Estimated by a model fitted to DFT

According to ML-estimated r2SCAN+rVV10, the cubic MgAg (111)/cubic CuBr (111)A interface (remark: this method failed a lab check: work of separation) has an interfacial work of separation of 1.3 J/m^2.
According to ML-estimated r2SCAN+rVV10, the Ti (0001)–MgB2 (10−11) (aluminium diboride structure) interface (remark: this method has passed no lab check, and failed one on pairs that react) has an interfacial work of separation of 4 J/m^2.
According to ML-estimated r2SCAN+rVV10, the cubic CoSi (100)/cubic RuTe2 (100) interface (remark: this method failed a lab check: work of separation) has an interfacial work of separation of 2 J/m^2.
At the ML-estimated r2SCAN+rVV10 level, the Ga (010)–C (001) (diamond structure) interface (remark: this method failed its lab check) shows an interfacial work of separation of 2.3 J/m^2.
According to ML-estimated r2SCAN+rVV10, the tetragonal MoO2 (100)/hexagonal Pd2Si (0001) interface has an interfacial work of separation of 1.4 J/m^2.
According to ML-estimated r2SCAN+rVV10, the tetragonal HfH2 (112)/cubic Au (100) interface has an interfacial work of separation of 2.8 J/m^2.
According to ML-estimated r2SCAN+rVV10, the tetragonal FePd (001)/tetragonal ZnAl2Te4 (100) interface (remark: this method failed a lab check: work of separation) has an interfacial work of separation of 1.6 J/m^2.
According to ML-estimated r2SCAN+rVV10, the cubic Mg2Si (110)/cubic ZnSe2 (110) interface has an interfacial work of separation of 1.6 J/m^2.
At the ML-estimated r2SCAN+rVV10 level, the Cu (001)–OsB2 (110) (ruthenium diboride structure) interface (remark: this method has passed no lab check, and failed one on pairs that react) shows an interfacial work of separation of 3.5 J/m^2.
At the ML-estimated r2SCAN+rVV10 level, the hexagonal TaS2 (0001)/tetragonal FePt (001) interface shows an interfacial work of separation of 2.3 J/m^2.
At the ML-estimated r2SCAN+rVV10 level, the monoclinic Ni3Sn4 (001)/cubic VRh3 (110) interface shows an interfacial work of separation of 3.6 J/m^2.
According to ML-estimated r2SCAN+rVV10, the cubic RhSi (110)/tetragonal CoPt (101) interface has an interfacial work of separation of 3.3 J/m^2.
According to ML-estimated r2SCAN+rVV10, the cubic LaPd3 (110)/cubic MgAu (110) interface has an interfacial work of separation of 2.7 J/m^2.
According to ML-estimated r2SCAN+rVV10, the rhombohedral NiS (10-11)/orthorhombic NiSi (111) interface has an interfacial work of separation of 1.9 J/m^2.
At the ML-estimated r2SCAN+rVV10 level, the cubic LaMg3 (111)/rhombohedral Th3N4 (0001) interface (remark: this method failed a lab check: work of separation) shows an interfacial work of separation of 1.4 J/m^2.
According to ML-estimated r2SCAN+rVV10, the cubic V (100)/tetragonal CdSnAs2 (100) interface (remark: this method failed a lab check: work of separation) has an interfacial work of separation of 2.7 J/m^2.
At the ML-estimated r2SCAN+rVV10 level, Cmcm BaPd(010) on P42/m PdS(001) (remark: this method failed a lab check: work of separation) shows an interfacial work of separation of 2 J/m^2.
At the ML-estimated r2SCAN+rVV10 level, the cubic GaP (110)/trigonal SrMg2As2 (0001) interface shows an interfacial work of separation of 0.8 J/m^2.
At the ML-estimated r2SCAN+rVV10 level, P-6m2 WC(10-10) on Pm-3m NdHg(100) shows an interfacial work of separation of 3.5 J/m^2.
At the ML-estimated r2SCAN+rVV10 level, the hexagonal YInO3 (10-10)/cubic CsPbCl3 (100) interface shows an interfacial work of separation of 0.9 J/m^2.
According to ML-estimated r2SCAN+rVV10, P63/mmc Tc(10-10) on Pnma PtGe(001) has an interfacial work of separation of 3.4 J/m^2.
At the ML-estimated r2SCAN+rVV10 level, the cubic FeRh (110)/tetragonal Ti2N (110) interface shows an interfacial work of separation of 3.8 J/m^2.
At the ML-estimated r2SCAN+rVV10 level, the orthorhombic TaNi3 (010)/hexagonal Ru (0001) interface shows an interfacial work of separation of 5 J/m^2.
At the ML-estimated r2SCAN+rVV10 level, Pm-3m MgAu(111) on P63/mmc Ru(10-10) shows an interfacial work of separation of 3.2 J/m^2.